Estimates for ideal, clean interfaces

germanium telluride (100) (Fm$\bar{3}$m)/ruthenium diarsenide (101) (Pnnm) / ML-estimated r2SCAN+rVV10 / ideal work of separation (W$_{sep}$) 1.67 J/m²
Fm-3m VH2(110) on P63/mmc Li3As(10-11) / ML-estimated r2SCAN+rVV10 (remark: this method failed a lab check: work of separation) / ideal work of separation (W$_{sep}$) 1.28 J/m²
CuAl(001) (C2/m)/Zr$_{3}$O(10$\bar{1}$1) (R$\bar{3}$c) / ML-estimated r2SCAN+rVV10 / ideal work of separation (W$_{sep}$) 3.22 J/m²
zirconium trialuminide (101) (I4/mmm)/aluminum(110) (Fm$\bar{3}$m) / ML-estimated r2SCAN+rVV10 / ideal work of separation (W$_{sep}$) 2.3 J/m²
ThRh$_{3}$(100) (Pm$\bar{3}$m)/tantalum(100) (Im$\bar{3}$m) / ML-estimated r2SCAN+rVV10 / ideal work of separation (W$_{sep}$) 6.16 J/m²
Mn$_{2}$Au(001) (I4/mmm)/niobium arsenide (101) (I4$_{1}$md) / ML-estimated r2SCAN+rVV10 / ideal work of separation (W$_{sep}$) 3.13 J/m²
Co$_{2}$MnAl(100) (Fm$\bar{3}$m)/lithium(100) (Im$\bar{3}$m) / ML-estimated r2SCAN+rVV10 / ideal work of separation (W$_{sep}$) 2.31 J/m²
P4/mbm Nb3Si2(100) on P4/nmm LaOF(101) / ML-estimated r2SCAN+rVV10 (remark: this method failed a lab check: work of separation) / ideal work of separation (W$_{sep}$) 1.35 J/m²
Tl(0001) on NbC(001) (rock salt structure) / ML-estimated r2SCAN+rVV10 (remark: this method has passed no lab check, and failed one on pairs that react) / separation work 0.96 J/m²
Hf$_{5}$Ge$_{3}$(10$\bar{1}$0) (P6$_{3}$/mcm)/trivanadium silicide (110) (Pm$\bar{3}$n) / ML-estimated r2SCAN+rVV10 / ideal work of separation (W$_{sep}$) 4.27 J/m²
germanium(100) (Fd$\bar{3}$m)/sodium yttrium sulfide (0001) (R$\bar{3}$m) / ML-estimated r2SCAN+rVV10 / ideal work of separation (W$_{sep}$) 0.41 J/m²
cadmium selenide (110) (F$\bar{4}$3m)/silver gallium telluride (110) (I$\bar{4}$2d) / ML-estimated r2SCAN+rVV10 / ideal work of separation (W$_{sep}$) 0.85 J/m²
Nb$_{2}$Se(100) (C2/m)/platinum digermanide (110) (Pnnm) / ML-estimated r2SCAN+rVV10 / ideal work of separation (W$_{sep}$) 1.57 J/m²
Pm-3m YAg(100) on Ibam V6Si5(010) / ML-estimated r2SCAN+rVV10 / ideal work of separation (W$_{sep}$) 3.24 J/m²
P21/c MoO2(010) on Im-3m Li(110) / ML-estimated r2SCAN+rVV10 / ideal work of separation (W$_{sep}$) 2.43 J/m²
copper dialuminide (101) (I4/mcm)/silver(100) (Fm$\bar{3}$m) / ML-estimated r2SCAN+rVV10 / ideal work of separation (W$_{sep}$) 2.23 J/m²